Properties predicted by machine learning for possibly hypothetical materials

At the ML-DFT (r2SCAN) level, tetragonal Sr$_2$Cu$_6$As$_5$ [I4/mmm] shows a width of hyperbolic range of 0.000 eV.